Machine-learning estimates, not calculations

| formula | theory | work of separation [J/m²] |
|---|---|---|
| Pnma PdSi(101) on Pm-3m Po(100) | ML-estimated r²SCAN+rVV10 | 1.2 |
| tetrairon nitride (111) [Pm-3m]/lanthanum dihydride (111) [Fm-3m] | ML-estimated r²SCAN+rVV10 | 2.2 |